crystal, symmetry, method, remark, result
trigonal Ca1 K1 Mg1, No. 156, "ML-r²SCAN, quasi-harmonic to first order", -, mean linear thermal expansion coefficient at room temperature from r2SCAN 27 ppm/°C
SnSe(010) (Cmcm) covered by Ta4AlC3(0001), -, ML-r²SCAN+rVV10 with HSE06 band edges, this method failed a lab check, ΦBn -0.1 eV
PdP2O6(210) covered by Ag2F(10-10), -, ML-r²SCAN+rVV10 with HSE06 band edges, this method failed a lab check, ΦBn 2.4 eV
amorphous SiO2/HfO2 interface modified by an oxide layer of 75 at.% U and 25 at.% Th on a cation basis, -, ML-DFT-r2SCAN, a learned potential made the glass; this method failed a lab check; the HfO2 is largely crystalline, ΔVt -0.24 V